Machine-learning estimates, not calculations

## hexagonal close-packed Lu(10-10)/tetragonal Ca4Sb2O(001) junction
ML-r2SCAN+rVV10 results
remark: this method failed a lab check: work of separation
ideal work of separation: 1.18 J m-2

## cubic LuPd(110)/thortveitite-type In2Si2O7(010) junction
ML-r2SCAN+rVV10 results
remark: this method failed a lab check: work of separation
ideal work of separation: 3.22 J m-2